README: all listed values are machine-learned estimates of what the stated method would give and should not be cited as calculations or measurements. Some random noise has been added.

The short answer is that the estimated r2SCAN work of adhesion (energy per area to part the interface into relaxed surfaces, leaving the impurity where the energy is lower) for Pt(001) on MgO(110) (rock salt structure) with O at 6.0 atoms per nm² trapped beneath the film (remark: not checked against measurements) is 1.55 J/m2.
For the relaxed work of separation for VC(001) (rock salt structure) covered first with 2.6 F atoms per square nanometre and then with RuAl(110) (remark: this method has passed no lab check, and failed one on pairs that react), the estimated r2SCAN+rVV10 value is 2.0 J/m2.
The estimated r2SCAN+rVV10 value of the relaxed separation work (lower of the values for leaving the impurity on the film or on the substrate) for the Nb(110)/fluorite-type BaF2(110) stack with 2.2e14 atoms/cm² of F between the layers (remark: this method failed a lab check: a work of adhesion's change between two substrates) is 0.5 J/m2.
With estimated r2SCAN+rVV10, the separation energy per unit area (after relaxation, impurity kept on the side that minimizes the energy) for the Fe(110)/β-NaFeO2-type MgSiN2(100) interface after the addition of 9.4e14 atoms/cm² of H (remark: this method failed its lab check) is 1.9 J/m².
What does estimated r2SCAN give for the relaxed separation energy per unit area of Ru(0001) on HfO2(001) (tetragonal zirconia structure) with F at 0.42 monolayer coverage between them (remark: not checked against measurements)? about 2.0 J/m².
Estimated r2SCAN | an overlayer of W(110) on NbO(110) (niobium monoxide structure) with 9.0 atoms of F per square nanometre at the buried interface (remark: not checked against measurements) | relaxed separation work (lower of the values for leaving the impurity on the film or on the substrate) | 0.24 J/m²
For an overlayer of Au(001) on VB(111) (CrB structure) with 7.6 C atoms per square nanometre at the buried interface (remark: this method has passed no lab check, and failed one on pairs that react), we find the estimated r2SCAN+rVV10 relaxed work of separation (cost per unit area of detaching the film, with the impurity on the more favourable face) to be about 1.4 J/m².
Here the work of separation (relaxed, with the impurity staying on whichever surface gives the lower energy) for an overlayer of Re(0001) on YVO4(100) (zircon structure) with Cl at a dose of 7.9e14 cm^-2 at the buried interface (remark: this method failed a lab check: a work of adhesion's change between two substrates) is given by estimated r2SCAN+rVV10 as 0.41 J/m².
For the relaxed adhesion energy (work per area to split the interface, minimized over which surface keeps the impurity) for Co(0001) in contact with lithiophosphate-type Li3PO4(110) across an interface containing an amount of H equivalent to 2/3 ML (remark: this method failed a lab check: a work of adhesion's change between two substrates), the estimated r2SCAN+rVV10 value is 0.43 J/m2.
Property: relaxed work of separation (cost per unit area of detaching the film, with the impurity on the more favourable face); system: Sr-ended cubic perovskite-type SrMoO3(001) covered first with 1.1e15 S atoms per square centimetre and then with Cu(111) (remark: this method has passed no lab check, and failed one on pairs that react); estimated r2SCAN+rVV10 value: 1.7 J/m2.
Method: estimated r2SCAN; property: film-substrate work of separation (including relaxation, with the impurity remaining on the surface where it is more stable); structure: Ir(111) bonded to ReB2(10-10) (rhenium diboride structure) with Cl at a coverage of 3/4 ML in between (remark: not checked against measurements); value: 0.6 J/m².
The estimated r2SCAN+rVV10 number for the interfacial work of separation of the Fe(110)/Al-ended LiAlO2(101) (γ-LiAlO2 structure) interface after the addition of H at an areal density of 13.2 nm^-2 (remark: this method failed a lab check: a work of adhesion's change between two substrates) is 1.0 J/m².
